Estimates for ideal, clean interfaces

ML-estimated r²SCAN+rVV10 gives the cubic Mo3Ge (110)/tetragonal TiAl3 (112) interface an interfacial work of separation of 4.1 J/m².
ML-estimated r²SCAN+rVV10 gives P6/mmm HfB2(10-11) on P6322 Ni3N(10-11) an interfacial work of separation of 5.06 J/m².
ML-estimated r²SCAN+rVV10 predicts that the cubic TaIr3 (100)/cubic InP (100) interface (remark: this method failed a lab check: work of separation) has an interfacial work of separation of 3.53 J/m².
ML-estimated r²SCAN+rVV10 gives Pm-3m NdHg(110) on Im-3m Na(110) an interfacial work of separation of 0.89 J/m².
ML-estimated r²SCAN+rVV10 predicts that the tetragonal ZnSiAs2 (110)/tetragonal MgSiAs2 (110) interface has an interfacial work of separation of 0.97 J/m².
ML-estimated r²SCAN+rVV10 predicts that the VSi2 (11−21)/Nb (110) interface (remark: this method has passed no lab check, and failed one on pairs that react) has an interfacial work of separation of 4.11 J/m².
ML-estimated r²SCAN+rVV10 gives the hexagonal NbAu2 (10-10)/cubic LaSb (100) interface an interfacial work of separation of 2.56 J/m².
ML-estimated r²SCAN+rVV10 predicts that the hexagonal NiAs (10-10)/chalcopyrite CuInTe2 (110) interface (remark: this method failed a lab check: work of separation) has an interfacial work of separation of 0.6 J/m².
ML-estimated r²SCAN+rVV10 gives the hexagonal LaGa2 (0001)/antifluorite Rh2P (110) interface an interfacial work of separation of 2.87 J/m².
ML-estimated r²SCAN+rVV10 gives the trigonal Ta2C (0001)/fcc Ag (100) interface an interfacial work of separation of 3.3 J/m².
ML-estimated r²SCAN+rVV10 predicts that the Mo2N (001)/Be (0001) interface (remark: this method has passed no lab check, and failed one on pairs that react) has an interfacial work of separation of 3.27 J/m².
ML-estimated r²SCAN+rVV10 predicts that Ni(001) on HfC(110) (rock salt structure) (remark: this method has passed no lab check, and failed one on pairs that react) has an interfacial work of separation of 4.67 J/m².
ML-estimated r²SCAN+rVV10 predicts that the hexagonal Zr3Al3C5 (0001)/rhombohedral Ni3Se2 (11-20) interface has an interfacial work of separation of 3.39 J/m².
ML-estimated r²SCAN+rVV10 gives the TiSi2 (111) (Fddd)/tetragonal YSi2 (101) interface an interfacial work of separation of 2.1 J/m².
ML-estimated r²SCAN+rVV10 gives P6/mmm YbSi2(11-20) on C2 Ni5Ge3(100) an interfacial work of separation of 3 J/m².
ML-estimated r²SCAN+rVV10 predicts that F-43m InSb(100) on Pnma YF3(010) has an interfacial work of separation of 0.27 J/m².